Estimated by a model fitted to DFT

TaB₂(101̄1)/tetragonal GeO₂(110) junction | ML-predicted r2SCAN+rVV10 (remark: this method failed a lab check: work of separation) | work of separation: 1.24 J/m²